Estimates for ideal, clean interfaces

surrogate r2SCAN+rVV10 predicts that Fm-3m PbSe(111) on P63/mmc Al5C3N(0001) has a work of separation of 0.42 J/m².

surrogate r2SCAN+rVV10 gives the cubic Ir(110)/tetragonal RbAgO(110) interface (remark: this method failed a lab check: work of separation) a work of separation of 1.2 J/m².

surrogate r2SCAN+rVV10 gives the face-centered cubic Ni(111)/cubic Ca₃SnO(100) interface (remark: this method failed a lab check: work of separation) a work of separation of 1.29 J/m².

surrogate r2SCAN+rVV10 predicts that Fm-3m Au(111) on P-3m1 Ba5Ta4O15(0001) (remark: this method failed a lab check: work of separation) has a work of separation of 0.58 J/m².

surrogate r2SCAN+rVV10 predicts that the hexagonal Sm(0001)/cubic GaP(110) interface (remark: this method failed a lab check: work of separation) has a work of separation of 2.25 J/m².

surrogate r2SCAN+rVV10 predicts that the tetragonal Y₂BiO₂(001)/tetragonal Zr₃Te(110) interface has a work of separation of 3.25 J/m².

surrogate r2SCAN+rVV10 predicts that the tetragonal Mo₂B(001)/cubic Laves phase YPt₂(100) interface has a work of separation of 4.07 J/m².

surrogate r2SCAN+rVV10 gives the cubic LaS(100)/cubic NbN(100) interface a work of separation of 1.18 J/m².

surrogate r2SCAN+rVV10 gives the tetragonal RuIn₃(101)/cubic ZrO₂(110) interface a work of separation of 0.93 J/m².

surrogate r2SCAN+rVV10 predicts that the tetragonal W₂B(001)/cubic SrO(100) interface (remark: this method failed a lab check: work of separation) has a work of separation of 1.56 J/m².

surrogate r2SCAN+rVV10 predicts that the tetragonal Mo₅Si₃(110)/orthorhombic Ba₂ZnSb₂(010) interface (remark: this method failed a lab check: work of separation) has a work of separation of 1.33 J/m².

surrogate r2SCAN+rVV10 gives the cubic ZrRh₃(100)/TiSi₂(111) (Fddd) interface a work of separation of 5.02 J/m².